Learned estimates of DFT results for materials that may not exist

When SnCuMn [P63mc, no. 186] is calculated with ML-r²SCAN, the bulk modulus B_0 is 87 GPa.
When amorphous Ge68Ta32 oxide is calculated with an ML model of a learned potential, the specific mass is 4.4 g/cm3.
When the lead hafnate/sodium tantalate heterojunction (substrate: Ba0.5Pb0.5Sn0.5Ti0.5O3(001)) is calculated with an ML model of a dielectric-dependent hybrid+SOC (remark: this method failed a lab check), the barrier height for electrons going from the first layer to the second layer is -0.2 eV.
We ran ML-HSE06+SOC on the AlAsP (P content 25%)/Zn0.3125Mg0.6875S0.875Te0.125 heterojunction (substrate: GaAs(001)) (remark: this method failed a lab check) and found that its barrier height for electrons going from the first layer to the second layer is 0.2 eV.
When MgS0.5Se0.25Te0.25/InP on InP(001) is calculated with ML-HSE06+SOC (remark: this method failed a lab check), the barrier height for holes going from the first layer to the second layer is -0.7 eV.
When monolayer α-In2Se3 (octahedral In down) on Nb(110) is calculated with ML-r²SCAN+rVV10 with HSE06 band edges (remark: this method failed a lab check), the φ_Bn is 0.4 eV.
When a potassium bromide (100) [Fm-3m]/zinc telluride (110) [F-43m] stack is calculated with ML-r²SCAN+rVV10 (remark: this method failed a lab check), the interface separation energy is 0.2 J/m².
We ran ML-r²SCAN+rVV10 with HSE06 band edges on Fm-3m Rb2TeCl6(100) on R-3m RbYS2(10-14) and found that its barrier height for holes going from the film to the substrate is -1.2 eV.
When TaSn2TlO8 [Cmmm, no. 65] is calculated with ML-HSE06, the estimated band gap is 2.9 eV.
We ran ML-r²SCAN with HSE06 band edges on a lanthanum monosulfide/germanium(110) Schottky junction (remark: this method failed a lab check) and found that its φ_Bn is 0.7 eV.
When Al3Na7Mg2O6 [C2/m, no. 12] is calculated with ML-r²SCAN, the bulk modulus B_0 is 45 GPa.
When MgCN3H6I3 [Cc, no. 9] is calculated with ML-r²SCAN+rVV10, the effective mass of a hole (m*_h) is 2.5 m₀.
We ran ML-r²SCAN on Ga2ZnO4 [P4122, no. 91] and found that its ε_s is 11.
We ran ML-r²SCAN on the neutral tin vacancy in SnS2 [I-42d, no. 122] (at the Sn-rich extreme) and found that its E_f is 2.6 eV.
We ran ML-PBEsol on HfTaTi3Zn2Co3Ru4 [P4/mmm] and found that its modulus of rigidity is 98 GPa.
We ran ML-HSE06+SOC on In0.0625Ga0.9375Sb/In0.6875Al0.3125As on GaSb(001) (remark: this method failed a lab check) and found that its barrier height for holes going from the first layer to the second layer is 0.7 eV.